Surrogate-model predictions

alpha-Al2O3, interstitial hydrogen atom neighboring an interstitial copper atom
functional: ML-HSE06 hybrid DFT
remark: shallow levels aren't counted
transition level (2+/0) above Ev: 4.87 eV

2H-MoS2 [P6_3/mmc], interstitial manganese atom neighboring an interstitial copper atom
functional: estimated HSE06 hybrid DFT
remark: shallow levels aren't counted
double donor level (2+/+) above Ev: 0.4 eV

alpha-SnO [P4/nmm], Si on O's site next to interstitial H
functional: surrogate HSE06 hybrid DFT
remark: shallow levels aren't counted
transition level (5+/+) above Ev: 0.03 eV

bixbyite In2O3, interstitial hydrogen atom neighboring substitutional rhenium on the indium site
functional: ML-estimated HSE06 hybrid DFT
remark: shallow levels aren't counted
transition level (4+/3+) above Ev: 1.54 eV

A-type La2O3, substitutional fluorine on the oxygen site neighboring substitutional boron on the lanthanum site
functional: ML-estimated HSE06 hybrid DFT
remark: shallow levels aren't counted
transition level (-/3-) above Ev: 4.93 eV

zinc-blende ZnS [F-43m], substitutional zirconium on the zinc site neighboring substitutional phosphorus on the zinc site
functional: ML-predicted HSE06 hybrid DFT
remark: shallow levels aren't counted
transition level (3+/+) above Ev: 1.45 eV

Si2N2O [Cmc21], Y on Si's site next to interstitial Ni
functional: ML-HSE06 hybrid DFT
remark: shallow levels aren't counted
transition level (-/3-) above Ev: 6.5 eV

HfO2 [Pca21], Ag on Hf's site next to Sc on Hf's site
functional: ML-HSE06 hybrid DFT
remark: shallow levels aren't counted
donor level (+/0) above Ev: 0.59 eV

4H-SiC [P6_3mc], interstitial vanadium atom neighboring substitutional antimony on the silicon site
functional: ML-HSE06 hybrid DFT
remark: shallow levels aren't counted
donor level (+/0) above Ev: 2.48 eV

HfZrO4 [Pc], La on Zr's site next to Lu on Zr's site, an ordered alloy
functional: ML-estimated HSE06 hybrid DFT
remark: shallow levels aren't counted
donor level (+/0) above Ev: 0.61 eV

h-BN [P6_3/mmc], substitutional titanium on the boron site neighboring substitutional potassium on the boron site
functional: ML-predicted HSE06 hybrid DFT
remark: shallow levels aren't counted
transition level (3+/+) above Ev: 0.06 eV

wurtzite GaN [P63mc], Y on Ga's site next to interstitial N
functional: ML-HSE06 hybrid DFT
remark: shallow levels aren't counted
acceptor level (0/-) above Ev: 2.41 eV

α-quartz SiO2, substitutional phosphorus on the oxygen site neighboring substitutional carbon on the oxygen site
functional: ML-estimated HSE06 hybrid DFT
remark: shallow levels aren't counted
double donor level (2+/+) above Ev: 1.42 eV

cubic CaF2, substitutional indium on the calcium site neighboring substitutional germanium on the calcium site
functional: ML-HSE06 hybrid DFT
remark: shallow levels aren't counted
transition level (3+/+) above Ev: 4.42 eV

hexagonal GeO2, substitutional magnesium on the germanium site neighboring substitutional silver on the germanium site
functional: ML-predicted HSE06 hybrid DFT
remark: shallow levels aren't counted
double acceptor level (-/2-) above Ev: 3.4 eV

cubic Sc2O3 [Ia-3], Ge on Sc's site next to interstitial Fe
functional: surrogate HSE06 hybrid DFT
remark: shallow levels aren't counted
transition level (2+/0) above Ev: 3.53 eV

GaAs, substitutional sodium on the gallium site neighboring substitutional carbon on the arsenic site
functional: ML-predicted HSE06 hybrid DFT
remark: shallow levels aren't counted
triple acceptor level (2-/3-) above Ev: 0.83 eV

β-Si3N4, interstitial vanadium atom neighboring substitutional beryllium on the silicon site
functional: ML-estimated HSE06 hybrid DFT
remark: shallow levels aren't counted
double acceptor level (-/2-) above Ev: 5.36 eV

AlAs, interstitial nitrogen atom neighboring substitutional zinc on the aluminum site
functional: ML-predicted HSE06 hybrid DFT
remark: shallow levels aren't counted
double acceptor level (-/2-) above Ev: 1.49 eV

monoclinic ZrO2, zirconium on the oxygen site neighboring substitutional chlorine on the oxygen site
functional: surrogate HSE06 hybrid DFT
remark: shallow levels aren't counted
acceptor level (0/-) above Ev: 4.6 eV

Si, interstitial manganese atom neighboring an interstitial iron atom
functional: estimated HSE06 hybrid DFT
remark: shallow levels aren't counted
double donor level (2+/+) above Ev: 0.34 eV

rutile SnO2, missing tin atom neighboring substitutional phosphorus on the tin site
functional: surrogate HSE06 hybrid DFT
remark: shallow levels aren't counted
transition level (0/2-) above Ev: 1.99 eV

monoclinic Ga2O3, interstitial iron atom neighboring substitutional nitrogen on the oxygen site
functional: surrogate HSE06 hybrid DFT
remark: shallow levels aren't counted
triple donor level (3+/2+) above Ev: 1.05 eV

rutile TiO2 [P42/mnm], P on O's site next to interstitial Fe
functional: estimated HSE06 hybrid DFT
remark: shallow levels aren't counted
transition level (6+/3+) above Ev: 1.96 eV

CdTe, interstitial nitrogen atom neighboring substitutional magnesium on the cadmium site
functional: ML-HSE06 hybrid DFT
remark: shallow levels aren't counted
donor level (+/0) above Ev: 0.44 eV

InGaZnO4 [P2/m], substitutional tungsten on the gallium site neighboring substitutional lithium on the zinc site, an ordered alloy
functional: ML-estimated HSE06 hybrid DFT
remark: shallow levels aren't counted
donor level (+/0) above Ev: 2.94 eV

AlN, substitutional yttrium on the aluminum site neighboring substitutional selenium on the nitrogen site
functional: estimated HSE06 hybrid DFT
remark: shallow levels aren't counted
acceptor level (0/-) above Ev: 5.55 eV

MgO, interstitial sodium atom neighboring substitutional hafnium on the magnesium site
functional: estimated HSE06 hybrid DFT
remark: shallow levels aren't counted
triple donor level (3+/2+) above Ev: 4.79 eV

tetragonal SrTiO3, substitutional sodium on the strontium site neighboring substitutional lithium on the strontium site
functional: ML-HSE06 hybrid DFT
remark: shallow levels aren't counted
transition level (0/2-) above Ev: 0.46 eV

wurtzite BeO [P63mc], interstitial Li next to interstitial N
functional: ML-HSE06 hybrid DFT
remark: shallow levels aren't counted
donor level (+/0) above Ev: 2.8 eV